Rough figures, taken from calculations and perturbed at random

SnO2 (P42/mnm), migration of interstitial antimony, rutile, charge +5 | approximate r2SCAN (remark: In r2SCAN a form with the displaced host atom further from the guest, or the host further rearranged, lies up to 0.4 eV below the lowest compact form) | hopping barrier for long-range diffusion (along [0 0 1]): 2.27 eV
BeO (P63mc), interstitial H [+1], wurtzite | approximate HSE06 | activation energy for migration (within the (0 0 1) plane): 1.16 eV
HfSiO4, interstitial B atoms in charge state +3, zircon-type | approximate HSE06 | diffusion barrier (along [0 0 1]): 1.02 eV
garnet Y3Al5O12, W in interstitial configuration carrying total charge +2, unpaired electrons: 2 | approximate r2SCAN | migration barrier (in all three dimensions): 0.97 eV
GaSb (F-43m), interstitial H atom with charge -1, zinc-blende | approximate HSE06 | migration energy (in all three dimensions): 1.24 eV
tetragonal SrTiO3, vacancy-assisted F on O sites (with V_O), q = +3 | approximate r2SCAN (remark: The guest and the vacancy have formal charges of one sign, so they may repel, and be kept together only by the definition) | migration barrier (in all three dimensions): 0.68 eV
zircon, ZrSiO4, N interstitial in charge state +3 | approximate r2SCAN | migration energy (in all three dimensions): 2.47 eV
rhombohedral LaAlO3, Co_i^+1 | approximate HSE06 (remark: At the highest saddle the closed shell isn't the lowest electronic state; If the spin changes on the way, to 2 unpaired electrons, the barrier in r2SCAN could be as low as 1.99 eV; If the spin changes on the way, to 2 unpaired electrons, the barrier in HSE06 could be as low as 1.74 eV) | migration barrier (along [1 2 -1]): 3.28 eV
bcc Nb, substitutional Ag on the Nb sublattice diffusing with a Nb vacancy | approximate r2SCAN | energy barrier for diffusion (excluding formation) (in all three dimensions): 0.38 eV
SiC, Al on the Si site paired with a Si vacancy in charge state -2, 3C, unpaired electrons: 3 | approximate r2SCAN (remark: The lowest form has the vacancy as far from the guest as the definition allows, so they may repel, and be kept together only by the definition; If the spin changes on the way, to 1 unpaired electrons, the barrier in r2SCAN could be as low as 3.68 eV; If the spin changes on the way, to 1 unpaired electrons, the barrier in HSE06 could be as low as 3.61 eV) | rate-limiting migration barrier (in all three dimensions): 3.8 eV
HfO2, Al on interstitial sites [+3], monoclinic | approximate r2SCAN | migration barrier (within the (1 0 0) plane): 2.29 eV
AlN (P63mc), arsenic migration by the vacancy mechanism, wurtzite, on N's site, paired with a vacancy of N, charge +1 | approximate r2SCAN | energy barrier for diffusion (excluding formation) (within the (0 0 1) plane): 5.08 eV
Cu2O, Pd interstitial, q = 0, cuprite | approximate r2SCAN | energy barrier for diffusion (excluding formation) (in all three dimensions): 0.48 eV
GeO2 (P42/mnm), Mo(i) with charge +2, rutile, unpaired electrons: 2 | approximate HSE06 | migration barrier (along [0 0 1]): 2.25 eV
GaAs (F-43m), migration of interstitial tungsten, zinc-blende, charge 0 | approximate r2SCAN (remark: At the highest saddle the closed shell isn't the lowest electronic state; If the spin changes on the way, to 2 unpaired electrons, the barrier in r2SCAN in the smaller cell could be as low as 1.54 eV) | kinetic barrier to long-range diffusion (in all three dimensions): 2.15 eV
β-Ga2O3, interstitially diffusing S in the +2 charge state | approximate r2SCAN | diffusion barrier (along [0 1 0]): 0.03 eV
fluorite-type CaF<sub>2</sub> (Fm-3m, No. 225), vanadium interstitial migration, q = +3, unpaired electrons: 2 | approximate hybrid DFT (HSE06) (remark: r2SCAN's barrier changed by -0.44 eV from the smaller supercell to the larger, so it may not be converged in the cell's size) | energy barrier for three-dimensional migration: 2.3 eV
TiSi2 (Fddd), interstitial oxygen diffusion, C54 | approximate r2SCAN | migration barrier (along [1 0 0]): 0.66 eV
BN (P63/mmc), migration of interstitial cobalt, hexagonal, charge +1, unpaired electrons: 2 | approximate r2SCAN | migration barrier (within the (0 0 1) plane): 0.78 eV
ZnTe (F-43m), diffusing As interstitials [-1], zinc-blende | approximate r2SCAN | kinetic barrier to long-range diffusion (in all three dimensions): 0.22 eV
bcc W, mobile interstitial O | approximate r2SCAN | activation energy for migration (in all three dimensions): 0.05 eV
Si, interstitial N with charge +1, diamond-cubic | approximate HSE06 (remark: The lowest form's or the saddle's largest moves, in the smaller cell and then in HSE06, add up to over 0.8 Å, so HSE06's value is less sure) | migration barrier (along [0 1 1]): 1.71 eV
La2O3, S(O) diffusing via V(O) carrying total charge +2, hexagonal | approximate HSE06 | migration energy (within the (0 0 1) plane): 1.13 eV
GaN, Si_int, q = +4, wurtzite | approximate r2SCAN (remark: In r2SCAN another form that isn't compact lies up to 0.1 eV below the one that the barrier counts from) | energy barrier for diffusion (excluding formation) (within the (0 0 1) plane): 2.19 eV
MgO (Fm-3m), interstitially diffusing Mn, q = +2, rock-salt, unpaired electrons: 5 | approximate r2SCAN | migration barrier (in all three dimensions): 0.99 eV
bixbyite Sc2O3, Sn_int with charge 0 | approximate r2SCAN | migration barrier (in all three dimensions): 2.62 eV
SiO2 (P3221), +2 state of Ge atom at an interstitial site, α-quartz | approximate HSE06 | migration barrier (along [0 0 1]): 0.19 eV
MoS2 (P63/mmc), interstitial Fe in the 0 charge state, bulk 2H, unpaired electrons: 2 | approximate HSE06 (remark: By the program's test, r2SCAN's top is a crossing of two electronic states, and not a smooth saddle; In r2SCAN, at the highest saddle, 1.0 electrons are in levels that lie above the host's conduction edge or under 0.15 eV below it, so they may be the host's, and the defect may not hold this charge there) | rate-limiting migration barrier (within the (0 0 1) plane): 0.01 eV
InP (F-43m), vacancy-assisted Se on P sites (with V_P), q = +2, zinc-blende | approximate r2SCAN (remark: The guest and the vacancy have formal charges of one sign, so they may repel, and be kept together only by the definition) | migration energy (in all three dimensions): 2.4 eV
diamond, interstitial Co atoms carrying total charge +1, unpaired electrons: 2 | approximate r2SCAN | migration enthalpy (in all three dimensions): 1.02 eV
GaP, In_Ga + V_Ga complex, q = -3, zinc-blende | approximate HSE06 (remark: The r2SCAN search in 216 sites also met a path whose top is at only about 2.1 eV) | migration barrier (in all three dimensions): 1.82 eV
ZnO (P63mc), Mg migration by the vacancy mechanism, wurtzite, on Zn's site, paired with a vacancy of Zn, charge -2 | approximate r2SCAN | migration barrier (within the (0 0 1) plane): 1.36 eV